Machine-learning estimates, not calculations

## film of orthorhombic ZrSi(111) on orthorhombic VB(111)
ML-r²SCAN+rVV10 results
work of separation: 3.73 J m-2

## film of cubic RhSi(100) on cubic MnS(100)
ML-r²SCAN+rVV10 results
remark: this method failed a lab check: work of separation
work of separation: 1.14 J m-2

## R-3c Ni3C(01-12) on Pnma Ni2Si(101)
ML-r²SCAN+rVV10 results
work of separation: 4.05 J m-2

## film of hexagonal BaAgP(10-10) on cubic C(100)
ML-r²SCAN+rVV10 results
work of separation: 1.53 J m-2

## Pnma PtGe(101) on P42/mnm MgF2(110)
ML-r²SCAN+rVV10 results
remark: this method failed a lab check: work of separation
work of separation: 0.42 J m-2

## film of hexagonal TiB2(10-12) on tetragonal HfH2(101)
ML-r²SCAN+rVV10 results
work of separation: 3.22 J m-2

## film of hexagonal WN(0001) on hexagonal WC(10-10)
ML-r²SCAN+rVV10 results
work of separation: 6.28 J m-2

## I41/amd WB(001) on C2/m As2Te3(001)
ML-r²SCAN+rVV10 results
remark: this method failed a lab check: work of separation
work of separation: 1.44 J m-2

## film of monoclinic Pd7Se2(10-1) on cubic PdCu3(100)
ML-r²SCAN+rVV10 results
work of separation: 3.2 J m-2

## film of tetragonal Ni2B(101) on hexagonal Co(0001)
ML-r²SCAN+rVV10 results
work of separation: 4.22 J m-2

## film of tetragonal Ti5Se4(110) on orthorhombic RuSb2(101)
ML-r²SCAN+rVV10 results
remark: this method failed a lab check: work of separation
work of separation: 1.42 J m-2

## film of tetragonal InBi(001) on trigonal SiTe2(0001)
ML-r²SCAN+rVV10 results
work of separation: 0.35 J m-2

## film of cubic TiRu(110) on monoclinic Nb6C5(11-1)
ML-r²SCAN+rVV10 results
work of separation: 4.01 J m-2

## I41/amd CaCrO4(110) on Fm-3m KCl(100)
ML-r²SCAN+rVV10 results
work of separation: 0.28 J m-2

## film of tetragonal Pd4Se(100) on bcc Na(111)
ML-r²SCAN+rVV10 results
work of separation: 1.95 J m-2

## film of NaCl-type ThGe(100) on D0a TaNi3(010)
ML-r²SCAN+rVV10 results
work of separation: 4.32 J m-2